ML-r2SCAN+rVV10 predicts that the cubic PbSe(100)/cubic GaP(100) interface (remark: this method failed a lab check) has a separation work of 0.78 J m⁻².
ML-r2SCAN with HSE06 band edges predicts that Cr3Si on AlGaN2(10-10) (remark: this method failed a lab check) has an electron Schottky barrier of 1.72 eV.
ML-HSE06 on a learned potential's paths gives europium vacancy migration in Eu2GeS4 [#11] (ion charge: 2, path: the easiest) an activation energy for migration of 1.11 eV.
ML-r2SCAN+rVV10 with HSE06 band edges predicts that monolayer WSi2N4 on a Td-WTe2 electrode (remark: this method failed a lab check) has an electron Schottky barrier of 1.58 eV.
ML-r2SCAN0 predicts that AmFr2O3 [#36] has a clamped-ion dielectric permittivity ε(∞) of 3.61.
an ML model of a dielectric-dependent hybrid + SOC gives a PbZr0.25Ti0.75O3/CaHf0.5Sn0.5O3 heterostructure, strained to Ca0.5Pb0.5SnO3 (001) (remark: this method failed a lab check) a VBO (PbZr0.25Ti0.75O3 − CaHf0.5Sn0.5O3) of 1.62 eV.
ML-DFT-r2SCAN gives Ra2Al2O7 [C2/m] a static dielectric constant κ of 9.1.
ML-DFT-r2SCAN predicts that Al4LiNa2KSi4S16 [#5] has a predicted bandgap energy of 3.75 eV.
ML-r2SCAN+rVV10 gives Ra2ZnSb9H5C4N2 [P-1] a predicted bandgap energy of 0.38 eV.
ML-r2SCAN+rVV10 gives ZrBaSe2S [#62] an electron effective mass of 0.42 m_0.
ML-DFT-HSE06 predicts that C18H16Br6 [#2] has a predicted bandgap energy of 3.93 eV.
ML-DFT-HSE06 gives CuK2CsSi4 [#62] a predicted bandgap energy of 1.77 eV.
ML-r2SCAN+rVV10 gives WO3(010) with a NiAl(110) overlayer (remark: this method failed a lab check) an ideal work of separation (W_sep) of 0.89 J m⁻².
ML-r2SCAN+rVV10 predicts that Ni(001) on HfN(110) (rock salt structure) (remark: this method failed a lab check) has an ideal work of separation (W_sep) of 4.00 J m⁻².
ML-HSE06 + SOC gives a GaP/AlSb heterostructure, strained to In0.625Al0.375As (001) (remark: this method failed a lab check) a CBO (AlSb − GaP) of 0.69 eV.
ML-DFT-HSE06 predicts that Mo2ZnO7(10-11) surface [#148] (from the bulk band edges) has an E_vac − E_VBM of 9.85 eV.
ML-DFT-r2SCAN gives Ru2EuSi2 [#139] an E_f of -0.82 eV atom⁻¹.
ML-DFT-r2SCAN gives melilite-type Be2Nd2GeO7 a high-frequency dielectric constant ε∞ (r2SCAN) of 3.60.
ML-HSE06 + SOC gives an AlAsSb (56.25% Sb)/In0.25Al0.5Ga0.25As0.1875Sb0.8125 heterostructure, strained to In0.125Al0.875Sb (001) (remark: this method failed a lab check) a VBO (AlAs0.4375Sb0.5625 − In0.25Al0.5Ga0.25As0.1875Sb0.8125) of -0.23 eV.
ML-r2SCAN+U and HSE06 predicts that WMoLi2O4 [#221] has a clamped-ion dielectric permittivity ε(∞) of 6.35.
ML-r2SCAN with HSE06 band edges predicts that Zr on K's site in K4HgF6 [R-3c] (in the growth that favours it most) (remark: further charges may be stable) has a defect formation energy with EF halfway between the VBM and CBM of 2.27 eV.
ML-r2SCAN+rVV10 predicts that GaZnAsTe [#160] has an average lattice thermal conductivity κL at 300 K without isotope scattering (Boltzmann transport equation, r2SCAN) of 19.2 W/(m K).
ML-RPBE gives Mo5Si2(1 0 0) surface [#141] a RPBE adsorption energy of OH of -1.12 eV.
ML-r2SCAN+rVV10 gives C9H10N4O2S [P-1] an electron effective mass of 6.3 m_0.
an ML model of a dielectric-dependent hybrid + SOC gives a Ba0.5Pb0.5Hf0.75Sn0.25O3/SrSnO3 heterostructure, strained to NdScO3 (001) (remark: this method failed a lab check) a VBO (Ba0.5Pb0.5Hf0.75Sn0.25O3 − SrSnO3) of 1.00 eV.
ML-r2SCAN+rVV10 predicts that amorphous C67H27Si6 at 2.459 g/cm³ (remark: a learned potential made the glass) has an energy of formation ΔEf of 0.35 eV atom⁻¹.
ML-r2SCAN+rVV10 gives the (110) surface of NaCuHfSe2S [Cmcm] an E_vac − E_VBM of 4.27 eV.
ML-DFT-r2SCAN gives Hf2Na5F13 [#12] a clamped-ion dielectric permittivity ε(∞) of 2.01.
ML-DFT-r2SCAN gives HgTh2Te(1 1 0) surface [#225] a WF of 3.30 eV.
ML-DFT-HSE06 gives Cr_Ga in GaBaF5 [#19] (remark: further charges may be stable) a (1-/0) CTL above the VBM of 6.68 eV.
ML-r2SCAN+rVV10 with HSE06 band edges gives I4/mmm MoSi2(110) on R-3m B6O(01-12) (remark: this method failed a lab check) an electron Schottky barrier of 1.18 eV.
ML-r2SCAN+rVV10 gives HfBa2Se4 [#138] (remark: without LO-TO splitting) a highest-frequency Γ mode without LO–TO splitting of 258 1/cm.